ML estimates:

V6Nb5Ir (space group Immm)
functional: ML-r2SCAN
width of hyperbolic range: 0.000 eV

Bi2Sc4Zr2As (space group R3m)
functional: ML-r2SCAN
interband ε2 (5 eV): 9.7

ZnMnO3 (space group Pnma)
functional: ML-r2SCAN
net magnetic moment: 0.422 μB per atom

MgCo2As2O8F2 (space group P-1)
functional: ML-r2SCAN+U
hole density of states mass: 8.8 m_e

K2PbO3 (potassium plumbate) (space group C2/c)
functional: ML-r2SCAN shifted to the HSE06 gap
efficiency of an ideal solar cell 0.5 μm thick by direct absorption: 8.6 %

ZnAl5 (space group Cmmm)
functional: ML-r2SCAN
permittivity at 633 nm (ε1): -40.3

WNbRaO6 (space group P4/mmm)
functional: ML-r2SCAN
net magnetic moment: 0.000 μB per atom

ThSc9N10 (space group P4/m)
functional: ML-r2SCAN
mean interband ε2 from 800 to 2500 nm: 2.0

Zr5ZnSb6 (space group C2/m)
functional: ML-r2SCAN+rVV10
Young's modulus: 127 GPa

Au12Ca (space group I4/mmm)
functional: ML-r2SCAN
permittivity at 633 nm (ε1): -11.6

Gd6H4CdN2O4Se3 (space group P212121)
functional: ML-r2SCAN+rVV10 shifted to the HSE06 gap
birefringence at long wavelengths: 0.047

amorphous Hf62Zr23Sc9Y6 oxynitride with 13% N
functional: ML-r2SCAN+rVV10
remark: a learned potential made the glass
mean coordination of the cations: 6.26

Hf7SnBiTe29 (space group Cmc21)
functional: ML-r2SCAN
density: 7.00 g/cm³

Ag9Cr2Sn (space group P4/mmm)
functional: ML-r2SCAN
largest spin moment within a sphere: 3.90 μB

C2H9N4NaO3Te (space group P-1)
functional: ML-r2SCAN+rVV10 and r2SCAN
strongest infrared line's intensity: 2214 km/mol

Cs(111) [Im-3m]/ScAlN2(100) [Pmc21] [wurtzite (11-20)] interface
functional: ML-r2SCAN+rVV10
shortest distance across: 3.02 Å